{"formula": "NiSi2 on AlGaN2(0001)", "xc": "ML-r2SCAN", "interfacial energy [J/m2]": 1.16}